Surrogate-model predictions

Crystal & Case & Theory & Pair binding energy (Ag_Hf(0) + In_Hf(-1) → Ag_Hf–In_Hf(-1)) [eV] \\
\hline
monoclinic HfO2 & Ag on Hf's site next to In on Hf's site & ML-HSE06 & 0.55 \\